YAg3PdO4 (P-1, no. 2) / ML-r²SCAN / hole mass 1.85 m_e
Zr6Pt7Al16 (Fm-3m), neutral Pt vacancy, Pt-rich / ML-r²SCAN / formation energy 3.77 eV
Y5GaS9 (P-1, no. 2) / ML-r²SCAN / shear modulus 28.9 GPa
Mg3Ga(CO3)F7 (Cmcm), (010) surface / ML-r2SCAN+rVV10 / ionization potential 7.89 eV
Sc6Al2PPd (P2_1/m, no. 11) / ML-r²SCAN / resistivity at 300 K 152 μΩ cm
Sr6NiAg (P-31c, no. 163) / ML-r²SCAN / plasma frequency 1.85 eV
1L ZrSe2 in contact with WSi2(110) / ML-r2SCAN+rVV10 with HSE06 band edges (remark: this method failed a lab check) / electron barrier 0.30 eV
CaCo2O4 (Ama2, no. 40) / ML-r²SCAN / electron effective mass 1.82 m_e